# Learned estimates of DFT results (not simulated directly)

When a neutral missing N atom (VN) in SnGa₄In₂MgN₈ (P4̄) (nitrogen chemical potential at its upper limit) is calculated with ML-r²SCAN, the energy of formation is 1.55 eV.

We ran ML-r²SCAN on a neutral missing Ba atom (VBa) in barium hexafluoridoplatinate(IV) (BaPtF₆) (R3̄) (barium chemical potential at its upper limit) and found that its energy of formation is 13.22 eV.